Estimates for ideal, clean interfaces

Within estimated r2SCAN+rVV10, Cmc2_1 Bi2SiO5 (100) with a P6_3/mmc Hf (0001) overlayer (remark: this method failed a lab check: work of separation) is found to have a work per unit area to separate the interface into two free surfaces of 5.22 J m⁻².

P6/mmm SrPd5(10-10) on Pm-3m TmMg(100) was studied in estimated r2SCAN+rVV10, where its work per unit area to separate the interface into two free surfaces equals 4.33 J m⁻².

P4_2/mnm MnO2 (100) with a P6/mmm LaGa2 (10-12) overlayer was studied in estimated r2SCAN+rVV10 (remark: this method failed a lab check: work of separation), where its work per unit area to separate the interface into two free surfaces equals 2.82 J m⁻².

Pm-3m HoRh(111) on Im-3m Li(100) was studied in estimated r2SCAN+rVV10, where its work per unit area to separate the interface into two free surfaces equals 2.05 J m⁻².

Within estimated r2SCAN+rVV10, AgMg (110) on a SrVO3 (110) substrate (remark: this method has passed no lab check, and failed one on pairs that react) is found to have a reversible work per unit area to separate the interface into two free surfaces of 1.23 J m⁻².

Within estimated r2SCAN+rVV10, R-3m B6P (0001) with a F-43m GaSb (110) overlayer is found to have a work per unit area to separate the interface into two free surfaces of 1.89 J m⁻².

F-43m AgI (111)A with a R32 Ni3S2 (21-31) overlayer was studied in estimated r2SCAN+rVV10 (remark: this method failed a lab check: work of separation), where its work per unit area to separate the interface into two free surfaces equals 0.4 J m⁻².

Within estimated r2SCAN+rVV10, Fm-3m K2PtCl6 (110) with a Fm-3m Pt (110) overlayer (remark: this method failed a lab check: work of separation) is found to have a work per unit area to separate the interface into two free surfaces of 0.87 J m⁻².

Within estimated r2SCAN+rVV10, P-3m1 BaMg2Sb2 (0001) with a Pnma SnSe (100) overlayer is found to have a work per unit area to separate the interface into two free surfaces of 0.57 J m⁻².

Pm-3m SrZrO3 (100) with a P6_3/mmc PtSn (10-11) overlayer was studied in estimated r2SCAN+rVV10 (remark: this method failed a lab check: work of separation), where its work per unit area to separate the interface into two free surfaces equals 1.34 J m⁻².

I222 Ag2BaSnSe4 (001) with a Fm-3m Ir (111) overlayer was studied in estimated r2SCAN+rVV10 (remark: this method failed a lab check: work of separation), where its work per unit area to separate the interface into two free surfaces equals 1.84 J m⁻².

Pm-3m MgAu(100) on F-43m BP(110) was studied in estimated r2SCAN+rVV10 (remark: this method failed a lab check: work of separation), where its work per unit area to separate the interface into two free surfaces equals 1.78 J m⁻².

Within estimated r2SCAN+rVV10, Fd-3m Bi2Ir2O7(111) on Fm-3m SrF2(111) (remark: this method failed a lab check: work of separation) is found to have a work per unit area to separate the interface into two free surfaces of 0.75 J m⁻².

Within estimated r2SCAN+rVV10, Fm-3m SrF2 (111) with a P6_3/mmc C (0001) overlayer (remark: this method failed a lab check: work of separation) is found to have a work per unit area to separate the interface into two free surfaces of 0.24 J m⁻².

C2 Ni5Ge3 (110) with a Pnma NiGe (011) overlayer was studied in estimated r2SCAN+rVV10, where its work per unit area to separate the interface into two free surfaces equals 2.81 J m⁻².

Within estimated r2SCAN+rVV10, F-43m ZnS(100) on P43212 SiO2(001) is found to have a work per unit area to separate the interface into two free surfaces of 2.34 J m⁻².